Output of a DFT surrogate for known or invented materials (not first-principles results):

* Na3AlO3 (space group C2/m): ML-r2SCAN shifted to the HSE06 gap direct absorption onset at α = 10 μm⁻¹ 5.86 eV
* La3BiNS (space group P21/m): ML-r2SCAN+rVV10 Im ε_inter at ħω = 3 eV 8.0